Machine-learning estimates, not calculations

We ran ML-r2SCAN+rVV10 on P4/nmm ZrSiS(001) on F-43m VFeSb(100) (remark: this method failed a lab check: work of separation) and found that its work of separation is 1.57 J/m².